Estimates, from a fitted model

# ML-estimated modulus of elasticity [GPa]; ML-estimated highest zone-centre phonon frequency [cm⁻¹]
Ti0.55Ta0.44Cr0.0004V0.0096C 517 723
VSnCo 177 272
Ca2Pd2Ge 73 235
CeVAs3 123 283
As0.02Cr1.98O3 307 685
TeC2 25.6 1844
Ti0.56Hf0.44N 431 597
TiH2N2 87 3066
Si3Ta 333 414
Dy5Mg5Al12Ni4Si6 150 395
Ta0.1Nb0.9C0.87 439 674
HfAsRh 210 252
MgCrNi 129 319
CrC0.194N0.776 446 719
Nb0.98Ti0.02N0.88 401 596
Tm2FeGe2 [C2/m] 142 260
VGe2 252 288
K2Pr2Ti3O10 173 842
Ni0.55Ta0.4268Mo0.0132Hf0.01C 326 885
Al1.39Ga0.61O3 [R-3c] 370 779
Ge0.84Ir3.16 322 242
La2W2O7 180 733
TbAlH6 111 1727
HfSO5 121 1296